{"formula": "monoclinic SrNi2Ir3O12", "sg": "P2/c, no. 13", "xc": "ML-r2SCAN+U", "estimated band gap [eV]": 0.0}
{"formula": "ZnTe0.5S0.5/Hg0.625Cd0.3125Mg0.0625S, pseudomorphic on GaAs(110)", "xc": "ML-HSE06 + SOC", "remark": "this method failed a lab check", "valence band offset of ZnS0.5Te0.5 with respect to Hg0.625Cd0.3125Mg0.0625S [eV]": 0.4}
{"formula": "Ta (100)/ML GaS junction", "xc": "ML-r2SCAN+rVV10 with HSE06 band edges", "remark": "this method failed a lab check", "n-SBH [eV]": 1.8}
{"formula": "CoSi/InAlAs2 (001) interface", "xc": "ML-r2SCAN", "interface energy E_int [J m⁻²]": 1.8}
{"formula": "Fm-3m Mg2Si(111) on P63/mmc WSe2(0001)", "xc": "ML-r2SCAN+rVV10", "remark": "this method failed a lab check", "work of separation (WoS) [J m⁻²]": 0.4}
{"formula": "hexagonal CsSr4Ce6Re6O31", "sg": "P-6m2, no. 187", "xc": "ML-r2SCAN", "enthalpy of formation [eV/atom]": -2.8}
{"formula": "orthorhombic C5H4N4S", "sg": "Ibam, no. 72", "xc": "ML-r2SCAN+rVV10", "mh* [m₀]": 5}
{"formula": "amorphous Ti0.79B0.18Si0.03 alloy", "xc": "ML-r2SCAN", "remark": "a learned potential made the glass", "density [g/cc]": 4.5}
{"formula": "Li8ZnO6", "sg": "P-1", "case": "neutral O vacancy, O-rich", "xc": "ML-r2SCAN", "formation energy [eV]": 0.9}
{"formula": "Cd0.6875Zn0.3125Te/Cd0.1875Zn0.8125Te, pseudomorphic on Zn0.52Cd0.48Se(001)", "xc": "ML-HSE06 + SOC", "remark": "this method failed a lab check", "valence band offset of Zn0.3125Cd0.6875Te with respect to Zn0.8125Cd0.1875Te [eV]": 0.1}
{"formula": "a-Ge0.62Si0.18Ti0.16Nb0.04Ox", "xc": "ML-r2SCAN+rVV10", "remark": "a learned potential made the glass", "density [g/cc]": 3.4}
{"formula": "orthorhombic InZnSb", "sg": "Imm2, no. 44", "xc": "ML-r2SCAN+rVV10", "estimated band gap [eV]": 0.0}
{"formula": "orthorhombic SnS", "sg": "Pnma, no. 62", "case": "substitutional B impurity at the Sn site", "xc": "ML-r2SCAN+rVV10 with HSE06 band edges", "remark": "further charges may be stable", "acceptor level (-1/0) above Ev [eV]": 0.6}
{"formula": "triclinic La5In3S", "sg": "P-1, no. 2", "xc": "ML-r2SCAN+rVV10", "compression modulus [GPa]": 48}
{"formula": "Pt2Rh3CuSn4", "sg": "Pmm2", "xc": "ML-r2SCAN", "estimated band gap [eV]": 0.0}
{"formula": "Hf2Ir", "sg": "Fd-3m", "case": "(110) surface", "xc": "an ML model of the study of adsorption in HSE06 (starting from r2SCAN's structures)", "energy of hydrogen adsorption with the Heyd–Scuseria–Ernzerhof (HSE06) functional [eV]": -1.2}
{"formula": "orthorhombic Cs2ZnI4", "sg": "Pnma, no. 62", "xc": "ML-r2SCAN+rVV10", "estimated band gap [eV]": 3.8}
{"formula": "orthorhombic LaAlN2", "sg": "Pna21, no. 33", "xc": "ML-r2SCAN", "enthalpy of formation [eV/atom]": -1.5}
{"formula": "Pd5Te4", "sg": "P21", "case": "(10-1) surface", "xc": "ML-r2SCAN", "surface energy per unit area [J m⁻²]": 0.4}
{"formula": "tetragonal YSi2 (101) contact to hexagonal ZnS (0001)A [4H polytype]", "xc": "ML-r2SCAN+rVV10 with HSE06 band edges", "remark": "this method failed a lab check", "n-SBH [eV]": 1.5}
{"formula": "amorphous Fe0.45Co0.32B0.13Hf0.1 alloy", "xc": "ML-r2SCAN", "remark": "a learned potential made the glass", "ΔE_form [eV/atom]": 0.0}
{"formula": "monoclinic C8H13N2O5P", "sg": "Pc, no. 7", "case": "C self-interstitial, under the most favorable growth conditions for the defect", "xc": "ML-r2SCAN with HSE06 band edges", "remark": "further charges may be stable", "formation energy ΔEf with the Fermi level at the center of the bandgap [eV]": 3.5}
{"formula": "ReO3/c-BN (001) interface", "xc": "ML-r2SCAN with HSE06 band edges", "remark": "this method failed a lab check", "n-SBH [eV]": 4.3}
{"formula": "amorphous hafnium aluminum oxynitride (Hf0.76Al0.24O0.77N0.74)", "xc": "ML-r2SCAN with HSE06's shift", "remark": "a learned potential made the glass; this method failed a lab check", "estimated optical band gap Eg from the Tauc plot [eV]": 3.4}
{"formula": "cubic Rb2In3Cu3", "sg": "Pm-3m, no. 221", "case": "pair of Cu_In and In_Cu antisite defects, charge: 0", "xc": "ML-r2SCAN", "E_f (close antisite pair) [eV]": 0.8}
{"formula": "orthorhombic MgMn6Ge6(015) slab", "sg": "Immm, no. 71", "xc": "ML-r2SCAN", "work function φ [eV]": 4.3}
{"formula": "tetragonal Ga2SiS", "sg": "I-42d, no. 122", "case": "substitutional Zn impurity at the Ga site", "xc": "ML-HSE06", "remark": "further charges may be stable", "acceptor level (-1/0) above Ev [eV]": 0.5}
{"formula": "Ti (10-11)/ML MoSe2 junction", "xc": "ML-r2SCAN+rVV10 with HSE06 band edges", "remark": "this method failed a lab check", "n-SBH [eV]": 0.9}
{"formula": "ZrNi2Ga/AlGaN2 (000-1) interface", "xc": "ML-r2SCAN with HSE06 band edges", "remark": "this method failed a lab check", "n-SBH [eV]": 2.1}
{"formula": "Re3Pb–amorphous Al2O3 interface", "xc": "ML-r2SCAN", "remark": "a learned potential made the glass; this method failed a lab check", "WF_eff [eV]": 4.4}
{"formula": "orthorhombic Nb4GaC2(130) slab", "sg": "Cmcm, no. 63", "xc": "ML-r2SCAN", "work function φ [eV]": 4.2}
{"formula": "a-S0.54Ge0.28Ga0.18", "xc": "an ML model of a learned potential", "density [g/cc]": 3.5}